ML estimates for materials that may not exist (not first-principles results)

With ML-r2SCAN+rVV10, we obtain for PdS2(001) (Pbca) covered by Nb4N5(001) (I4/m) (remark: this method failed a lab check) an interface separation energy of 1.1 J/m². With ML-r2SCAN, we obtain for the (100) surface of Pb3Sn3O11 [Pn-3] a vacuum work function of 6.0 eV. Calculations on monoclinic Pb2Mn(OH)6 [#14] with ML-r2SCAN+U, with HSE06's ε∞ yield a static k value of 18. With ML-HSE06, we obtain for tetragonal CdMn3In8O16(112) [#115] (from the bulk band edges) an ionization potential of 6.0 eV. Calculations on molybdenum vacancy diffusion in monoclinic WMoO6 [#4] (ion charge: 2, path: the easiest) with ML-HSE06 on a learned potential's paths yield a migration energy ΔE_m of 2.3 eV. With ML-r2SCAN, we obtain for the Mg–Sc antisite pair in tetragonal Sc3MgRu2 [#123] (charge: 0) a formation energy of a close antisite pair of 1.0 eV. Calculations on trigonal CdZn3Te4 [#156] with ML-r2SCANh yield a high-frequency dielectric constant of 7.1. With ML-r2SCAN, we obtain for tetragonal Zr4CePb [#124] a modulus of rigidity of 39 GPa. With ML-HSE06, we obtain for the (01-12) surface of Y3IrO6 [R-3] (from the bulk band edges) an ionization potential of 4.3 eV. With ML-r2SCAN, we obtain for tetragonal Ba4YO4(001) [#87] a vacuum work function of 2.4 eV. Calculations on Ac2HgS4 [C2/m] with ML-r2SCAN+rVV10 (remark: without LO-TO splitting) yield a top zone-centre optical mode of 368 cm⁻¹. Calculations on rhombohedral LuIn2VO6 [#146] (at a temperature of 300 K) with ML-r2SCAN+U yield an isotope-pure lattice thermal conductivity (LTC) of 7 W/(m·K).